Estimated by a model fitted to DFT

formula & symmetry & system & theory & remark & result \\
\hline
diamond cubic Si & Fd-3m & S on Si's site next to W on Si's site & surrogate HSE06 & shallow levels aren't counted & ε(+2/+1) − E_V 0.68 eV \\
BAs & F-43m & mobile interstitial Lu in the +1 charge state, zinc-blende & ML-predicted r2SCAN & - & migration barrier 2.15 eV \\
bixbyite Y2O3 & - & Li_Y-Cu_i complex & ML-estimated HSE06 & - & association energy for Li_Y(-2) + Cu_i(-1) → Li_Y–Cu_i(-3) 0.08 eV \\
rock-salt MgO & - & F interstitial directly beside one Ge atom in place of a host Mg atom & estimated HSE06 & - & charge-neutral pair binding energy 3.68 eV \\
diamond & - & Cu on C's site next to a vacancy of C & ML-predicted HSE06 & - & association energy for Cu_C(-1) + v_C(-1) → Cu_C–v_C(-2) 6.81 eV \\
zinc-blende InP & - & nearest-neighbor pair of magnesium substituting for indium and hafnium at an indium site & surrogate HSE06 & - & fixed-charge binding energy for Hf_In(+1) + Mg_In(-1) → Hf_In–Mg_In(0) 0.29 eV \\
anatase TiO2 & - & Sb in interstitial configuration with charge +3 & estimated r2SCAN & - & long-range migration barrier 1.44 eV \\
low quartz (SiO2) & - & Cu on Si's site next to interstitial Na & surrogate HSE06 & - & binding energy (positive if they attract) (Cu_Si(-3) + Na_i(+1) → Cu_Si–Na_i(-2)) 3.39 eV \\
bulk 2H-MoS2 & - & Sn_Mo-Sr_Mo pair & ML-predicted HSE06 & - & binding energy evaluated at the valence band's top 0.79 eV \\
In2O3 & - & interstitial Co atom carrying total charge +1, bixbyite & ML-predicted HSE06 & - & hopping barrier for long-range diffusion 0.82 eV \\
beta-Si3N4 & - & S atom occupying a N site paired with Sn at a Si site & surrogate HSE06 & - & binding energy (positive if they attract) (S_N(+1) + Sn_Si(0) → S_N–Sn_Si(+1)) 0.06 eV \\
zinc-blende GaAs & F-43m & single Ga atom replacing As and one Nb atom in place of a host Ga atom side by side & estimated HSE06 & - & defect-pair binding energy for Ga_As(-1) + Nb_Ga(+2) → Ga_As–Nb_Ga(+1) 1.24 eV \\
corundum (Al2O3) & - & N substituting for O and one Sn atom in place of a host Al atom on neighbouring sites & surrogate HSE06 & shallow levels aren't counted & +1/0 thermodynamic level (from VBM) 1.99 eV \\
zinc-blende CdTe & - & Cl on Te's site next to N on Te's site & ML-estimated HSE06 & - & binding energy evaluated at mid-gap 0.34 eV \\
HfO2 & Pca21 & P occupying one O site adjacent to the Ca-on-Hf substitution & estimated HSE06 & shallow levels aren't counted & ε(+1/-1) − E_V 2.88 eV \\
diamond-cubic Ge & - & extra Cu atom between lattice sites directly beside Li substituting for Ge & ML-predicted HSE06 & - & binding energy (positive if they attract) (between neutral defects) 1.74 eV \\
CuAu-I ordered InGaAs2 & P-4m2 & B at a Ga site paired with a Ge_In substitution, an ordered alloy & ML-estimated HSE06 & - & binding energy with pair and constituents neutral -0.11 eV \\
quartz-type GeO2 & - & Cd_Ge substitutional defect in the first coordination shell of the Na interstitial & ML-HSE06 & - & equilibrium binding energy at the host's own trapped hole's level -0.11 eV \\
GaN & P63mc & vacancy-mediated Lu diffusion, wurtzite, on Ga's site, paired with a vacancy of Ga, charge -3 & ML-r2SCAN & - & kinetic barrier to long-range diffusion 2.47 eV \\
4H-SiC & - & I_C–V_C complex carrying total charge 0 & estimated HSE06 & - & activation energy for migration 4.16 eV \\
ZnTe & F-43m & O_Te-Si_Zn pair & ML-predicted HSE06 & shallow levels aren't counted & 0/-2 thermodynamic level (from VBM) 2.2 eV \\
B4 ZnO & - & N on O's site next to interstitial Mn & ML-estimated HSE06 & - & fixed-charge binding energy (q = +2) 1.77 eV \\
β-Ga2O3 & - & Fe occupying one Ga site and Hf at a site normally held by Ga on neighbouring sites & ML-predicted HSE06 & shallow levels aren't counted & +1/0 charge-state transition energy above the VBM 3.24 eV \\
Ag & Fm-3m & Sb_Ag with a neighbouring V_Ag, fcc & surrogate r2SCAN & - & kinetic barrier to long-range diffusion 0.58 eV \\
TiN & - & substitutional C on the Ti sublattice diffusing with a Ti vacancy, rock-salt & ML-estimated r2SCAN & - & activation energy for migration 3.43 eV \\
rutile SnO2 & P42/mnm & Cd_Sn-Nb_Sn pair & estimated HSE06 & - & binding energy (positive if they attract) (Fermi level at mid-gap) 1.4 eV \\
monoclinic ZrO2 & P21/c & nearest-neighbor pair of interstitial Cu and substitutional W on the Zr sublattice & surrogate HSE06 & shallow levels aren't counted & ε(+4/+3) above the valence band maximum 1.79 eV \\
zinc-blende ZnS & - & Si_Zn-Li_i pair & ML-HSE06 & - & complex binding energy, Si_Zn(+2) + Li_i(+1) → Si_Zn–Li_i(+3) -0.86 eV \\
YOF & - & Mn_int in the +2 charge state, rhombohedral & estimated r2SCAN & - & rate-limiting migration barrier 2.17 eV \\
wurtzite AlN & - & +2 state of Pt(i) & ML-HSE06 & - & migration energy 1.75 eV \\
zircon, ZrSiO4 & - & interstitial Sn atoms, q = 0 & ML-r2SCAN & - & migration barrier 0.49 eV \\
ceria (CeO2) & Fm-3m & one Ga atom in place of a host Ce atom next to a single Sb atom replacing Ce & estimated HSE06 & - & fixed-charge binding energy for Ga_Ce(-1) + Sb_Ce(-1) → Ga_Ce–Sb_Ce(-2) 0.22 eV \\